Output of a DFT surrogate for real and hypothetical materials:

Formula	Symmetry	Method	Intraband plasma frequency [eV]
Sm2MoMn3Ge4	Pm	ML-r2SCAN	1.61
ScTaMnFeSi2	Pmc21	ML-r2SCAN	1.81
MoFe2Ni9	P4/mmm	ML-r2SCAN	2.51
Co6Ni4Sn5P5	Pmmn	ML-r2SCAN	2.75
CuPd3O6	Cmmm	ML-r2SCAN	1.37
HfNbPt3	Pm-3m	ML-r2SCAN	5.08
SiGaMg4	F-43m	ML-r2SCAN	5.86
GaCo8Ni23OsPd	I4mm	ML-r2SCAN	4.29
Au2SiTe3	Imm2	ML-r2SCAN+rVV10	1.46
AcIr3Ga2	P6/mmm	ML-r2SCAN	5.36
Rh4Pd5	I4/mmm	ML-r2SCAN	5.96
Ba3Co2Zn7	I4/mmm	ML-r2SCAN	1.98